# Predictions of a model fitted to DFT for known or invented materials

Calculations on ScNi2Ga on O-terminated diamond(110) with ML-r2SCAN with HSE06 band edges (remark: this method failed a lab check) yield a p-type SBH of 1.80 eV.

Calculations on NbIr on O-terminated diamond(110) with ML-r2SCAN with HSE06 band edges (remark: this method failed a lab check) yield a p-type SBH of 1.99 eV.

With ML-r2SCAN with HSE06 band edges, we obtain for the vanadium diboride/Ga2AsSb(110) interface (remark: this method failed a lab check) a p-type SBH of 0.37 eV.

With ML-r2SCAN with HSE06 band edges, we obtain for the YNi/silicon(110) interface, with Ga segregated at the interface (remark: this method failed a lab check) a p-type SBH of 0.62 eV.

Calculations on TaSi2 on O-terminated diamond(001) with ML-r2SCAN with HSE06 band edges (remark: this method failed a lab check) yield a p-type SBH of 2.35 eV.

With ML-r2SCAN with HSE06 band edges, we obtain for the dysprosium/cadmium selenide (000-1) interface (remark: this method failed a lab check; 4f levels left out) a p-type SBH of 1.68 eV.

With ML-r2SCAN with HSE06 band edges, we obtain for the ScGa3/aluminum nitride (0001) interface (remark: this method failed a lab check) a p-type SBH of 3.10 eV.

With ML-r2SCAN with HSE06 band edges, we obtain for the Ti3Ga/4H-SiC(0001) interface (remark: this method failed a lab check) a p-type SBH of 2.25 eV.

With ML-r2SCAN with HSE06 band edges, we obtain for the PdSn4/silicon(111) interface, with In segregated at the interface (remark: this method failed a lab check) a p-type SBH of 0.44 eV.

Calculations on the calcium monosilicide/aluminum nitride (10-10) interface with ML-r2SCAN with HSE06 band edges (remark: this method failed a lab check) yield a p-type SBH of 3.32 eV.

With ML-r2SCAN with HSE06 band edges, we obtain for the ZrRu/3C-SiC(001) interface (remark: this method failed a lab check) a p-type SBH of 1.69 eV.

With ML-r2SCAN with HSE06 band edges, we obtain for the hafnium monosilicide/cadmium selenide (10-10) interface (remark: this method failed a lab check) a p-type SBH of 1.55 eV.

With ML-r2SCAN with HSE06 band edges, we obtain for the vanadium phosphide/zinc selenide (110) interface (remark: this method failed a lab check) a p-type SBH of 1.30 eV.

With ML-r2SCAN with HSE06 band edges, we obtain for the TaRh3/4H-SiC(0001) interface (remark: this method failed a lab check) a p-type SBH of 1.47 eV.

Calculations on the ruthenium aluminide/indium arsenide (110) interface with ML-r2SCAN with HSE06 band edges (remark: this method failed a lab check) yield a p-type SBH of 0.64 eV.

Calculations on the trivanadium silicide/β-Ga2O3(001) interface with ML-r2SCAN with HSE06 band edges (remark: this method failed a lab check) yield a p-type SBH of 4.15 eV.